Estimates, from a fitted model

Columns: ML-estimated index of refraction; ML-estimated static dielectric constant; ML-estimated highest phonon frequency [cm⁻¹]; ML-estimated room-temperature thermal conductivity [W/(m K)]; ML-estimated hardness [GPa]
Pb2CCl1.96O3F0.04 (space group P4/mbm) 2.09 30.1 1493 0.73 1.0
Bi4Zr3Te12 5.21 74 187 1.13 1.1
Sm2B2MoO9 1.94 12.7 1342 2.16 7.4
AlCs3Cl6 1.59 6.1 398 0.441 0.8
Bi3NdNaK2Cl15 1.88 12.7 280 0.435 0.64
Na6Dy4Hf4Si3O23 1.81 13.7 946 1.88 9
NaGaO4Si 1.57 6.4 1009 3.46 6.1
Sn2Ga2CaO8 1.83 11.2 812 3.05 6.9
Al0.28Ga0.72P 2.98 10.7 433 29.9 8
SmSr2TaO6 2.03 26.9 780 2.10 7.3
Cr3Ca2Rb2O12 1.81 7.4 982 1.85 3.0
W2MnLa6Se6O10 2.50 19.3 664 1.94 4.7
Eu0.92Ba0.08O 2.10 27.5 266 1.97 5.4
Nb2Be4LiSbO12 1.99 17.7 1015 2.84 9
SbAs2F9 1.55 10.7 664 0.90 1.0
RuH6C3N2O6 1.68 4.35 3162 2.20 1.9
Ca3B2Ge3O12 1.75 9.9 1113 3.68 9
CaKH4Cl3O2 1.56 6.2 2323 1.12 0.78
ordered LiMg0.5Zn0.5H7Se5 1.95 6.3 2164 1.44 1.0
Cs2CeP2O8 (space group P21/c) 1.65 7.8 1115 2.07 4.8
Na3CO3F 1.43 7.3 1568 2.11 1.5
FeCd3Cl9 1.87 7.5 295 1.15 1.0
Ag2LaTeCl3 2.36 11.8 243 0.409 1.0
CaAu2S4O16 1.73 5.5 1243 3.00 3.2
CrTbNa2PO8 1.79 8.5 1119 2.09 3.9
IrNiK2F8 1.51 5.5 617 1.72 3.0
Cd2H4NCl5 1.72 7.4 1866 0.88 0.68
Al5Nd3O12 1.88 11.7 855 8.3 15
Eu2Ti(SO4)2(TeO3)2 1.88 13.1 1100 2.02 4.9
KIn(CN)2 1.71 6.6 2122 2.69 2.0
BiSe2 4.28 65 252 1.05 1.2
Cs3HS2O8 1.53 6.2 1756 0.93 1.2